crystal & theory & remark & electron barrier [eV] \\
\hline
film of Cu3Sn (100) on CaI2 (0001) & ML-r2SCAN+rVV10 with HSE06 band edges & this method failed a lab check & 1.82 \\